These calculated values have been blurred a little, so none is exact

approximate HSE06 predicts that a complex of Ti at a Hf site and interstitial Li in monoclinic HfO2 has a binding energy (positive if they attract) (Ti_Hf(+1) + Li_i(+1) → Ti_Hf–Li_i(+2)) of 0.64 eV. approximate HSE06 predicts that the nearest-neighbour configuration of Sc substituting for Al and the O_N substitutional defect in wurtzite AlN (space group P63mc) has a pair binding energy (O_N(+1) + Sc_Al(0) → O_N–Sc_Al(+1)) of 0.39 eV. approximate HSE06 predicts that an extra, interstitial hydrogen atom beside palladium on the silicon site in diamond cubic Si (space group Fd-3m) has a charge-neutral pair binding energy of 2.25 eV.